Estimated by a model fitted to DFT

Task: estimate the ML-HSE06 result for a vacancy–Be defect pair (Va_O–Beᵢ) in monoclinic gallium oxide (remark: shallow levels aren't counted).
Answer: (+4/+2) transition level above the valence band 2.05 eV

Task: estimate the ML-predicted HSE06 result for a Be–K defect pair (Be_Al–Kᵢ) in theta-alumina (remark: shallow levels aren't counted).
Answer: (+1/0) donor level above the valence band 0.52 eV

Task: estimate the ML-predicted HSE06 result for an Ag–Te defect pair (AgSi–TeN) in disilicon dinitride oxide [Cmc2₁, No. 36] (remark: shallow levels aren't counted).
Answer: (−1/−2) double acceptor level above the valence band 3.28 eV

Q: What does surrogate HSE06 give for C on Ga's site next to interstitial Sb in zinc-blende GaSb [F-43m] (remark: shallow levels aren't counted)?
A: The (0/−2) transition level above the valence band is 0.73 eV.

Q: What does ML-HSE06 give for a Hf–In defect pair (HfAl–InAl) in aluminum arsenide (remark: shallow levels aren't counted)?
A: The (+1/0) donor level above the valence band is 1.94 eV.

Task: estimate the ML-HSE06 result for an As–Ge defect pair (As_Si–Geᵢ) in zinc-blende SiGe (an ordered alloy) (remark: shallow levels aren't counted).
Answer: (+1/0) donor level above the valence band 0.96 eV

Task: estimate the estimated HSE06 result for a Re–Be defect pair (Re_Hf–Beᵢ) in monoclinic hafnium oxide (remark: shallow levels aren't counted).
Answer: (+3/+2) triple donor level above the valence band 3.17 eV

Q: What does surrogate HSE06 give for a F–vacancy defect pair (FN–VN) in hexagonal boron nitride (remark: shallow levels aren't counted)?
A: The (+1/0) donor level above the valence band is 3.39 eV.

Q: What does ML-estimated HSE06 give for interstitial F next to interstitial N in monoclinic ZrO2 [P21/c] (remark: shallow levels aren't counted)?
A: The (0/−2) transition level above the valence band is 2.91 eV.

Task: estimate the ML-estimated HSE06 result for Li on Al's site next to P on Al's site in wurtzite AlN [P63mc] (remark: shallow levels aren't counted).
Answer: (+2/+1) double donor level above the valence band 0.24 eV

Q: What does surrogate HSE06 give for a B–C defect pair (B_Ga–Cᵢ) in gallium arsenide (remark: shallow levels aren't counted)?
A: The (+1/0) donor level above the valence band is 0.28 eV.

Task: estimate the ML-HSE06 result for a Ba–W defect pair (BaGe–WGe) in α-quartz germanium dioxide (remark: shallow levels aren't counted).
Answer: (0/−1) acceptor level above the valence band 4.23 eV

Q: What does ML-estimated HSE06 give for Cd on Zr's site next to Li on Zr's site in ZrSiO4 [I41/amd] (remark: shallow levels aren't counted)?
A: The (−1/−2) double acceptor level above the valence band is 1.22 eV.

Task: estimate the ML-estimated HSE06 result for B on Si's site next to Be on Si's site in 3C-SiC [F-43m] (remark: shallow levels aren't counted).
Answer: (−2/−3) triple acceptor level above the valence band 2.05 eV

Q: What does ML-HSE06 give for an interstitial F atom complexed with an interstitial vanadium atom in low quartz (silica) (remark: shallow levels aren't counted)?
A: The (0/−1) acceptor level above the valence band is 6.72 eV.

Task: estimate the ML-HSE06 result for interstitial Cl next to interstitial Li in cubic Y2O3 [Ia-3] (remark: shallow levels aren't counted).
Answer: (−1/−2) double acceptor level above the valence band 5.63 eV

Q: What does ML-estimated HSE06 give for a Sb–Li defect pair (Sb_Si–Liᵢ) in silicon (remark: shallow levels aren't counted)?
A: The (+2/0) transition level above the valence band is 0.99 eV.

Q: What does ML-estimated HSE06 give for a Fe–Cl defect pair (Fe_Be–Clᵢ) in wurtzite beryllium oxide (remark: shallow levels aren't counted)?
A: The (+1/0) donor level above the valence band is 4.74 eV.

Q: What does surrogate HSE06 give for a Li–F defect pair (Li_In–Fᵢ) in bixbyite indium oxide (remark: shallow levels aren't counted)?
A: The (−2/−3) triple acceptor level above the valence band is 2.2 eV.

Task: estimate the ML-predicted HSE06 result for a Be–Ga defect pair (BeZr–GaZr) in HZO [Pc, No. 7] (an ordered alloy) (remark: shallow levels aren't counted).
Answer: (0/−1) acceptor level above the valence band 1.07 eV

Task: estimate the ML-HSE06 result for Ge on Si's site next to Zr on Si's site in beta-Si3N4 [P63/m] (remark: shallow levels aren't counted).
Answer: (0/−2) transition level above the valence band 4.39 eV

Task: estimate the ML-HSE06 result for a Se–Ni defect pair (Se_S–Niᵢ) in molybdenite (molybdenum disulfide) [P6₃/mmc, No. 194] (remark: shallow levels aren't counted).
Answer: (+1/0) donor level above the valence band 0.72 eV

Task: estimate the ML-estimated HSE06 result for a Be–Ti defect pair (BeGa–TiIn) in IGZO [P2/m, No. 10] (an ordered alloy) (remark: shallow levels aren't counted).
Answer: (+1/0) donor level above the valence band 0.48 eV

Task: estimate the ML-predicted HSE06 result for Si on C's site next to interstitial C in C [Fd-3m] (remark: shallow levels aren't counted).
Answer: (+1/0) donor level above the valence band 1.18 eV